formula; space group; case; functional; remark; result
TaTiGe; P4/nmm; (001) surface; ML-RPBE; -; C adsorption energy (RPBE) 2.30 eV
Zn0.1875Cd0.8125Se/Hg0.0625Cd0.9375S0.125Se0.5625Te0.3125 on Zn0.125Cd0.875Se(001); -; -; ML-HSE06 + spin-orbit coupling; this method failed a lab check; CBM of Hg0.0625Cd0.9375S0.125Se0.5625Te0.3125 relative to Zn0.1875Cd0.8125Se -0.04 eV
TbNiAs; #62; -; ML-DFT-r2SCAN; -; ΔH_f -1.14 eV per atom
Li11Mg6; #194; -; ML-DFT-r2SCAN; -; shear modulus 12.3 GPa
junction between GaAsSb (Sb fraction 0.625) and AlSb on InP(001); -; -; ML-HSE06 + spin-orbit coupling; this method failed a lab check; CBM of AlSb relative to GaAs0.375Sb0.625 0.27 eV
SiC; #186; B_C; an ML model of the study of a defect (r²SCAN, against HSE06's band edges); further charges may be stable; defect formation energy (DFE) with E_F at the center of the band gap, under defect-favoring growth conditions 1.46 eV
AgGa7Al8Sb16; #1; -; ML-HSEsol; -; ΔH_f -0.16 eV per atom
TiRh6In5; #65; -; ML-DFT-r2SCAN; -; predicted bandgap 0.00 eV
SrCa2PbSe4; #10; V_Sr; ML-r²SCAN+rVV10 with HSE06 band edges; further charges may be stable; ε(0/+) − E_v 0.08 eV
CsIn2UBr8; #10; -; ML-r²SCAN+rVV10; -; hole mass 1.84 m0
CaMgF5; #14; -; ML-r²SCAN+U and HSE06; -; static ε_r 7.4
I41/amd MoB(001) on Fd-3m Si(100); -; -; ML-r²SCAN+rVV10; this method failed a lab check; interface separation energy 2.83 J/m²
CuHg2Be2AlO6; C2; -; ML-DFT-HSE06; -; predicted bandgap 1.89 eV
ML phosphorene contacted by ZrN (100); -; -; ML-r²SCAN+rVV10; -; unrelaxed work of separation W_sep 1.40 J/m²
GdSc3O6; Ibca; -; ML-DFT-r2SCAN; -; hole mass 3.8 m0
CsScSiS4; #11; -; ML-GW (G0W0 from r²SCAN); -; predicted bandgap 4.02 eV